formula	theory	remark	result
hexagonal CdSe(101̄0)/tetragonal BaAl₂Te₄(100) heterojunction	ML-r2SCAN+rVV10 with HSE06 band edges	-	VBO (CdSe relative to BaAl₂Te₄) -0.05 eV
hexagonal PbI₂(0001) [4H polytype]/tetragonal ZrO₂(001) heterojunction, fit 3	ML-r2SCAN+rVV10 with HSE06 band edges	-	VBO (PbI₂ relative to ZrO₂) 2.23 eV
cubic CdSe(100)/tetragonal PrSF(001) heterojunction	ML-r2SCAN+rVV10 with HSE06 band edges	4f levels left out	VBO (CdSe relative to PrSF) 1.37 eV
orthorhombic CaCl₂(010)/cubic BaSnO₃(110) heterojunction, fit 2	ML-r2SCAN+rVV10 with HSE06 band edges	-	VBO (CaCl₂ relative to BaSnO₃) -0.02 eV